Surrogate-model predictions

Crystal  Theory  Remark  Work of separation [J/m2]
Ti<sub>5</sub>Te<sub>4</sub>(110) deposited on Ra(110)  ML-estimated r2SCAN+rVV10  -  0.79
Sm(0001) deposited on SrCuAs(0001)  ML-estimated r2SCAN+rVV10  this method failed a lab check: work of separation  0.98
R-3 Ba2BiSbO6(10-14) on Pa-3 PtAs2(110)  ML-estimated r2SCAN+rVV10  -  1.14
Ta<sub>2</sub>B(001) deposited on CuAl<sub>2</sub>(110)  ML-estimated r2SCAN+rVV10  -  3.62
RuAs<sub>2</sub>(101) deposited on KH(100)  ML-estimated r2SCAN+rVV10  -  0.73
Pd(100) deposited on NbO(110)  ML-estimated r2SCAN+rVV10  -  2.88
Ti<sub>5</sub>Te<sub>4</sub>(110) deposited on BaNb<sub>7</sub>O<sub>9</sub>(001)  ML-estimated r2SCAN+rVV10  -  0.54
Ba(110) on ZrO2(110) (polar orthorhombic hafnia structure)  ML-estimated r2SCAN+rVV10  this method failed a lab check: a work of adhesion's change between two substrates  1.2
Sn(110) deposited on NaF(100)  ML-estimated r2SCAN+rVV10  this method failed a lab check: work of separation  0.22
P6222 NbSi2(10-10) on Fm-3m ZrC(100)  ML-estimated r2SCAN+rVV10  -  2.6
TiN(100) deposited on VB<sub>2</sub>(10-12)  ML-estimated r2SCAN+rVV10  -  3.49
LuRh<sub>2</sub>(100) deposited on Cu<sub>2</sub>SnTe<sub>3</sub>(101)  ML-estimated r2SCAN+rVV10  -  2.46
Mn<sub>2</sub>Au(103) deposited on PdHg(101)  ML-estimated r2SCAN+rVV10  -  2.31
LaSn<sub>3</sub>(110) deposited on α-W(100)  ML-estimated r2SCAN+rVV10  -  3.3
PrAlO<sub>3</sub>(01-12) deposited on As<sub>2</sub>Te<sub>3</sub>(001)  ML-estimated r2SCAN+rVV10  -  0.71
SnSe(100) [Pnma] deposited on LiZnP(110)  ML-estimated r2SCAN+rVV10  -  0.54